These calculated values have been blurred a little, so none is exact

germanium-I, Sn-B pair ($\mathrm{Sn_{Ge}}$–$\mathrm{B_{Ge}}$)
functional: approximate hybrid DFT (HSE06)
binding energy (positive if they attract) (between neutral defects): 0.32 eV

zinc-blende SiGe, Sb-Ga pair ($\mathrm{Sb_{Si}}$–$\mathrm{Ga_{Si}}$), an ordered alloy
functional: approximate hybrid DFT (HSE06)
binding energy (positive if they attract) (between neutral defects): 1.65 eV